compound & theory & remark & E_c(PbTiO3) - E_c(K0.5Na0.5NbO3) [eV] \\
\hline
K0.5Na0.5NbO3/PbTiO3 heterojunction, pseudomorphic on SrTiO3(001) & an ML model of a dielectric-dependent hybrid + spin-orbit coupling & this method failed a lab check & 0.44 \\